Machine-learning estimates, not calculations

When Sbᵢ diffusion in zinc-blende AlAs (q=+3) is calculated with ML-DFT-HSE06, the migration barrier is 1.65 eV. When Geᵢ diffusion in zircon-type HfSiO₄ (q=+2) is calculated with surrogate DFT-HSE06, the migration barrier is 0.69 eV. When Sbᵢ diffusion in zinc-blende ZnTe (q=-1) is calculated with surrogate DFT-r2SCAN, the migration barrier is 0.81 eV. We ran ML-predicted DFT-HSE06 on Arᵢ diffusion in bixbyite Y₂O₃ (q=0) and found that its migration barrier is 1.33 eV. When As migration by the interstitial mechanism in SiC [F-43m] (3C, charge +3) is calculated with surrogate DFT-HSE06, the migration barrier is 3.45 eV. When Bᵢ diffusion in tetragonal ZrO₂ (q=+1) is calculated with ML-estimated DFT-r2SCAN, the migration barrier is 1.14 eV. We ran ML-estimated DFT-r2SCAN on diffusion of W-site Y via W vacancies in bcc W and found that its migration barrier is 2.12 eV. When diffusion of O-site As via O vacancies in hexagonal La₂O₃ (q=+1) is calculated with ML-predicted DFT-r2SCAN, the migration barrier is 1.97 eV. When C migration by the vacancy mechanism in NiSi2 [Fm-3m] (fluorite-type, on Ni's site, paired with a vacancy of Ni) is calculated with ML-predicted DFT-r2SCAN, the migration barrier is 3.19 eV. We ran surrogate DFT-r2SCAN on S migration by the vacancy mechanism in ZnSe [F-43m] (zinc-blende, on Se's site, paired with a vacancy of Se, charge -2) and found that its migration barrier is 2.51 eV. We ran ML-estimated DFT-r2SCAN on Tiᵢ diffusion in rhombohedral YOF (q=+1) and found that its migration barrier is 1.99 eV. We ran ML-estimated DFT-HSE06 on Fᵢ diffusion in tetragonal SrTiO₃ (q=-1) and found that its migration barrier is 0.9 eV.